Estimated by a model fitted to DFT

Q: What does surrogate r²SCAN+rVV10 give for a film of orthorhombic GeSe(001) on orthorhombic GdGaO3(001)?
A: The work of separation per unit area is 0.6 J/m2.

Task: estimate the surrogate r²SCAN+rVV10 result for the interface between Au(001) and C-ended W2C(110) (remark: this method has passed no lab check, and failed one on pairs that react).
Answer: interface separation energy 2.5 J/m2

Q: What does surrogate r²SCAN+rVV10 give for a film of orthorhombic Ni2Ge(001) on tetragonal SnO(001) (remark: this method failed a lab check: work of separation)?
A: The work of separation per unit area is 1.7 J/m2.

Task: estimate the surrogate r²SCAN+rVV10 result for a film of cubic Y2Ti2O7(100) on tetragonal CaWO4(001).
Answer: work of separation per unit area 1.3 J/m2